Machine-learning estimates, not calculations

monoclinic HfO2 (P21/c, No. 14), Lu_Hf–P_O pair
functional: ML-DFT-HSE06
remark: shallow levels aren't counted
charge-state transition level (+/0) referenced to the VBM: 2.66 eV

4H-SiC, Cl_i–Na_i pair
functional: ML-DFT-HSE06
remark: shallow levels aren't counted
charge-state transition level (2+/0) referenced to the VBM: 1.95 eV

wurtzite GaN (P63mc, No. 186), Si_Ga–V_Ga pair
functional: estimated DFT-HSE06
pairing energy (Si_Ga^+ + V_Ga^2- -> (Si_Ga–V_Ga)^-, isolated defects minus complex): 1.23 eV